Estimated by a model fitted to DFT

crystal & method & remark & work of separation [J/m²] \\
\hline
wurtzite-stannite Cu2MgSiS4(010) with an orthorhombic copper monotelluride (001) overlayer & ML-predicted r2SCAN+rVV10 & this method failed a lab check: work of separation & 0.27 \\